Estimates, from a fitted model

For each compound: ML-estimated lattice constant c [nm]; ML-estimated shear modulus G [GPa]
KSr2Ni2F9 [R-3m] | 1.591 32.6
CsReSe4 [I4_1/a, tetragonal] | 1.163 6.1
Rb3Er2Cl9 [P63/mmc] | 1.414 9.0
Zr2Al0.46Sb0.54C [P6_3/mmc, hexagonal] | 1.716 92
Cl6NaV [R-3, rhombohedral] | 1.810 7.5
B2Ni [P6/mmm, hexagonal] | 0.4232 111
EuFeO5SrZn [P4mm, tetragonal] | 0.950 58
NaReO2.4S1.6 [I4_1/a, tetragonal] | 1.091 13.3
Br8Er3 [R-3m, rhombohedral] | 1.933 8.4
Ce3ScAs5 [P63/mcm] | 0.636 44.2
Sc1.9Y0.1Te3 [R-3m, rhombohedral] | 2.174 26.4
Ca0.9Ag0.1O2 [I4/mmm, tetragonal] | 0.926 38.8
O12RbSe2Ta3 [P-3m1, trigonal] | 1.099 36.8
BrF4O4Tc [I4_1/a, tetragonal] | 1.242 9.2
SmB3Pb [I4mm] | 1.006 73
Ba3NaO9Sb2 [P6_3/mmc, hexagonal] | 1.503 49.9
Li2MnS6Se2 [R-3m, rhombohedral] | 1.372 14.5
CoTa1.58Nb0.42O6 [P4_2/mnm, tetragonal] | 0.900 87
Se0.74Fe1.26O3 [R-3] | 1.350 36.5
CaCdSi [P-62m] | 0.4345 42.4
AgAs2FeNi [I4/mmm, tetragonal] | 1.029 36.6
Al5MgSr5 [P-6m2, hexagonal] | 1.286 20.9
Ag1.2Na4.8GeSO8 [I4_1/amd, tetragonal] | 0.993 24.2
Br3FeO9 [P6_3, hexagonal] | 0.916 17.4